monolayer PtSe2 on HfSiS was studied in ML-r²SCAN+rVV10, where its unrelaxed work of separation W$_{sep}$ equals 0.3 J/m².

A dilute solid solution of lanthanum in cubic Mn (elemental manganese) (space group Im$\bar{3}$m, No. 229) was studied in ML-DFT-r2SCAN, where its solution enthalpy referenced to the pure solute element equals 2.4 eV.